Surrogate-model predictions

Task: estimate the estimated DFT-HSE06 result for a copper atom occupying a gallium lattice site next to an iron atom occupying a gallium lattice site (CuGa–FeGa) in zinc-blende GaAs (F-43m, cubic).
Answer: E_b (isolated defects minus complex) for Cu(Ga)^0 + Fe(Ga)^0 → (Cu(Ga)–Fe(Ga))^0 0.19 eV

Q: What does surrogate DFT-HSE06 give for P on C's site next to S on C's site in 3C-SiC (F-43m)?
A: The E_b (isolated defects minus complex) for Fermi level at the valence band maximum is -0.96 eV.